Calculated results with some random noise added

1. HfO2 (space group Pca21), F on O's site next to a vacancy of Hf: approximate DFT-HSE06 (remark: F_O–v_Hf can rearrange into a lower defect) (3−/−) CTL above the VBM 1.88 eV
2. beta-Ga2O3 (space group C2/m), Ca on Ga's site next to Ge on Ga's site: approximate DFT-HSE06 pairing energy (positive means attraction) for Fermi level at the host's own trapped hole's level -0.07 eV
3. wurtzite AlN (space group P63mc), C on N's site next to Si on Al's site: approximate DFT-HSE06 pairing energy (positive means attraction) for neutral defects 4.95 eV
4. baddeleyite (ZrO2), Al-on-Zr substitution adjacent to a N-on-O substitution: approximate DFT-HSE06 (remark: Al_Zr–N_O(+6) has rearranged away from the named sites; Al_Zr–N_O(+6) may not be converged; Al_Zr–N_O(+4) has rearranged away from the named sites) (4+/6+) CTL above the VBM 1.07 eV
5. α-quartz SiO2 (space group #154), Hf-on-Si substitution adjacent to interstitial O: approximate DFT-HSE06 (2−/−) CTL above the VBM 3.92 eV
6. α-Al2O3, F-on-O substitution adjacent to a La-on-Al substitution: approximate DFT-HSE06 (−/+) CTL above the VBM 7.3 eV
7. diamond-cubic Si, migration of the B interstitial, -1 charge state: approximate DFT-r2SCAN migration barrier for 3D percolation 0.44 eV
8. 4H-SiC (space group #186), B-on-Si substitution adjacent to a S-on-C substitution: approximate DFT-HSE06 (0/+) CTL above the VBM 2.77 eV
9. wurtzite BeO (space group #186), Li-on-Be substitution adjacent to an O-site vacancy: approximate DFT-HSE06 (0/+) CTL above the VBM 5.01 eV
10. wurtzite GaN (space group P63mc), Mg on Ga's site next to Mn on Ga's site: approximate DFT-HSE06 (−/0) CTL above the VBM 1.25 eV
11. zincblende ZnS, diffusion of Zn-site Be via Zn vacancies, -2 charge state: approximate DFT-r2SCAN migration barrier for 3D percolation 2.13 eV
12. zincblende GaAs (space group #216), As-on-Ga antisite defect adjacent to an As-on-Ga antisite defect: approximate DFT-HSE06 (remark: the host may rearrange around As_Ga–As_Ga(0)) pairing energy (positive means attraction) for As_Ga× + As_Ga× -> (As_Ga–As_Ga)× 0.46 eV